Predictions of a model fitted to DFT for known or invented materials (not first-principles results):

We ran ML-DFT-HSE06 on the (100) surface plane of monoclinic CoBa2PO6 (P21/c) (from the bulk band edges) and found that its ionization energy is 6.30 eV.
We ran ML-DFT-r2SCAN on a crystalline MoTaN2/a-HfSiO4 stack (remark: a learned potential made the glass) and found that its unrelaxed work of separation is 0.91 J/m².
We ran ML-DFT-r2SCAN on a neutral Zr vacancy in hexagonal RhZr6Sb2 (P-62m) (under zirconium-rich conditions) and found that its defect formation energy is 2.60 eV.
When a dilute Zn solute in Bi (R-3m) is calculated with ML-r2SCAN+rVV10, the heat of solution from its element is 0.89 eV.